# Surrogate-model predictions for possibly hypothetical materials (not simulated directly)

- FeSi42Ti20 (P2): ML-hybrid DFT (HSE06) predicted band gap 0.00 eV
- melt-quenched amorphous AsTeSe (atomic ratio As:Te:Se = 26:41:33): ML-r2SCAN+D3 (remark: a learned potential made the glass) formation energy 0.06 eV per atom
- In0.8125Al0.1875As/Hg0.4375Zn0.5Mg0.0625Se0.8125Te0.1875 on InP(110): ML-HSE06 + spin-orbit coupling (remark: this method failed a lab check) conduction band offset Ec(Hg0.4375Zn0.5Mg0.0625Se0.8125Te0.1875) − Ec(In0.8125Al0.1875As) -0.24 eV
- ScAl3 (111) (Pm-3m) with a Li (111) (Im-3m) overlayer, coincidence cell 3: ML-r2SCAN+rVV10 (remark: this method failed a lab check) work of separation W_sep 1.59 J m⁻²
- Ge3NbW4 (I4/mcm), (2 1 1) facet: ML-DFT (r2SCAN) work function 4.41 eV
- YPt3 on AlN(0001): ML-DFT (r2SCAN) specific interface energy γi 1.60 J m⁻²
- Ca2MnO3 (I4/mmm): ML-hybrid DFT (HSE06) ε_inf 3.71
- Ba20Ga7Ir6O21 (P21): ML-DFT (r2SCAN) bulk modulus B 73 GPa